# ML estimates for real and hypothetical materials (not first-principles results)

Calculations on a (01-18)-oriented FeRu surface [No. 166] with an ML model of the study of adsorption in HSE06+D4 (starting from r2SCAN's structures) yield a HSE06+D4 adsorption energy of oxygen of -0.88 eV.
With ML-RPBE, we obtain for the (331) surface of ScCu4Hg [F-43m] a RPBE ΔE_ads(*H) of -0.42 eV.